Within ML-r²SCAN, Co<sub>2</sub>SnSb (#187) is found to have a K<sub>0</sub> of 116 GPa.
Within ML-r2SCAN+rVV10, face-centered cubic Rh(100) on NaCl-type ThP(100) (remark: this method failed a lab check) is found to have a W<sub>sep</sub> of 3.91 J m⁻².
a film of Mg(0001) on Fe2P-type Pd<sub>2</sub>Si(11−21) was studied in ML-r2SCAN+rVV10 (remark: this method failed a lab check), where its W<sub>sep</sub> equals 2.27 J m⁻².
Hf<sub>2</sub>Rh<sub>5</sub>Be<sub>2</sub>Al (#127) was studied in ML-r2SCAN, quasi-harmonic to first order, where its average linear CTE at 300 K (r2SCAN) equals 8.1 ×10⁻⁶ K⁻¹.
the Ag(110)–BiOI monolayer interface was studied in ML-r2SCAN+rVV10 with HSE06 band edges (remark: this method failed a lab check), where its electron injection barrier equals -0.61 eV.
The (301) surface plane of Pt<sub>15</sub>AgSi<sub>8</sub> (#119) was studied in ML-r²SCAN, where its γ<sub>surf</sub> equals 1.53 J m⁻².
Within ML-r2SCAN+rVV10, glassy Hf<sub>29.1</sub>B<sub>6.4</sub>O<sub>58.1</sub>N<sub>6.5</sub> (remark: a learned potential made the glass) is found to have a Young's modulus of 142 GPa.
Within ML-r²SCAN, the (001) surface plane of ZnMnAl<sub>4</sub>Se<sub>8</sub> (#5) is found to have an ionisation energy of 5.86 eV.
The (010) surface plane of Li<sub>2</sub>HgSiTe<sub>3</sub>S (#8) (from the bulk band edges) was studied in ML-HSE, where its ionisation energy equals 5.90 eV.
Within ML-r²SCAN, Cs<sub>2</sub>NaLiSiO<sub>4</sub> (#2) (temperature: 300) is found to have a r2SCAN-BTE orientationally averaged lattice thermal conductivity at 300 K in the isotopically pure limit of 1.02 W/m·K.
Within ML-HSE06 with spin–orbit coupling, In0.4375Ga0.5625Sb/In0.3125Al0.6875As0.1875Sb0.8125 on InP(001) (remark: this method failed a lab check) is found to have a barrier height for holes going from In<sub>0.4375</sub>Ga<sub>0.5625</sub>Sb to In<sub>0.3125</sub>Al<sub>0.6875</sub>As<sub>0.1875</sub>Sb<sub>0.8125</sub> of 0.49 eV.
Neutral V<sub>C</sub> in La<sub>2</sub>Cu(CO<sub>3</sub>)<sub>4</sub> (#14) (C-rich growth conditions) was studied in ML-r²SCAN, where its defect formation energy equals 6.13 eV.
the Ge(100)/Y<sub>5</sub>Sn<sub>3</sub> interface was studied in ML-r²SCAN, where its interfacial energy equals -0.48 J m⁻².
the CdSe(0001)/YSi interface was studied in ML-r2SCAN with HSE06 band edges (remark: this method failed a lab check), where its electron injection barrier equals -0.55 eV.
The (103) surface plane of Al<sub>9</sub>Zn<sub>9</sub>Ag<sub>2</sub>Rh<sub>2</sub>Au<sub>2</sub> (#139) was studied in ML-r2SCAN+rVV10, where its work function Φ equals 4.41 eV.
Within ML-r²SCAN, the (112) surface of BaSi (Cmcm) is found to have a work function Φ of 2.34 eV.
SrTaZn<sub>13</sub>SiNi<sub>2</sub> (#186) was studied in ML-r²SCAN, where its G equals 56 GPa.
Ac3Pt8Au (R3m) was studied in ML-r²SCAN, where its formation energy from the elements equals -0.98 eV per atom.
Within ML-r²SCAN, Ca21Al30GeAsPd6 (Cmmm) is found to have a G of 40.2 GPa.
Within ML-r2SCAN with hybrid band edges, an Al<sub>0.5</sub>Ga<sub>0.5</sub>O<sub>0.33</sub>N<sub>0.78</sub>/4H-SiC stack (remark: a learned potential made the glass; this method failed a lab check) is found to have a barrier height for electrons going from 4H-SiC to Al<sub>0.5</sub>Ga<sub>0.5</sub>O<sub>0.33</sub>N<sub>0.78</sub> of -0.47 eV.
Within ML-r²SCAN, the (10-10) surface plane of V<sub>3</sub>OsBe<sub>8</sub> (#156) is found to have a γ<sub>surf</sub> of 3.18 J m⁻².
amorphous Sb19As16Si16Se49 was studied in ML-r2SCAN+D3 (remark: a learned potential made the glass), where its ΔE<sub>f</sub> equals -0.19 eV per atom.
Within ML-r2SCAN with HSE06 band edges, Hf<sub>Tb</sub> in Tb<sub>2</sub>Ti<sub>2</sub>O<sub>5</sub>S<sub>2</sub> (#139) (remark: further charges may be stable; 4f levels left out) is found to have a (+/0) thermodynamic transition level above the valence band edge of 1.91 eV.
Within ML-r²SCAN, In<sub>7</sub>Si<sub>2</sub> (#143) is found to have a plasma energy of 5.22 eV.
Within ML-HSE06 with spin–orbit coupling, an InGaAs (In fraction 0.6875)/In<sub>0.5</sub>Al<sub>0.5</sub>As<sub>0.5</sub>P<sub>0.5</sub> heterostructure on a (001) InP substrate (remark: this method failed a lab check) is found to have a barrier height for electrons going from In<sub>0.6875</sub>Ga<sub>0.3125</sub>As to In<sub>0.5</sub>Al<sub>0.5</sub>As<sub>0.5</sub>P<sub>0.5</sub> of 0.86 eV.
Within ML-r²SCAN, glassy Ta-Si-Hf-O (cation ratio Ta:Si:Hf = 34:34:32) (remark: a learned potential made the glass) is found to have a static dielectric constant of 11.0.
Within ML-HSE, the (40-1) surface plane of Ag<sub>2</sub>HfTe<sub>3</sub> (#12) (from the bulk band edges) is found to have an ionisation energy of 5.19 eV.
Si0.46875Ge0.4375Sn0.09375/Si on Ge(001) was studied in ML-HSE06 with spin–orbit coupling (remark: this method failed a lab check), where its barrier height for electrons going from Si<sub>0.46875</sub>Ge<sub>0.4375</sub>Sn<sub>0.09375</sub> to Si equals -0.60 eV.
The (111) surface of CaAl5Fe6C4 (Fm-3m) was studied in ML-r²SCAN, where its work function Φ equals 3.86 eV.
Within ML-HSE06 with spin–orbit coupling, a SiGe (Ge fraction 0.96875)/InAlAs (In fraction 0.5625) heterostructure on a (001) AlP<sub>0.0625</sub>Sb<sub>0.9375</sub> substrate (remark: this method failed a lab check) is found to have a barrier height for electrons going from Si<sub>0.03125</sub>Ge<sub>0.96875</sub> to In<sub>0.5625</sub>Al<sub>0.4375</sub>As of 0.43 eV.
ZnRuF7 (Cmmm) was studied in ML-r2SCAN+rVV10, where its estimated E<sub>g</sub> equals 1.61 eV.
Within ML-r²SCAN, GdHoHf<sub>2</sub>O<sub>7</sub> (#139) is found to have a K<sub>0</sub> of 176 GPa.